Surrogate-model predictions

At the surrogate HSE06 level, P on the Ga site paired with S substituting for N in wurtzite GaN in P63mc shows an energy lowering upon pairing, P_Ga(0) + S_N(+1) → P_Ga–S_N(+1) of 0.91 eV.

According to ML-HSE06, a nearest-neighbor pair of interstitial Co and a Si atom occupying an Al site in α-Al2O3 has an equilibrium binding energy at mid-gap of -0.26 eV.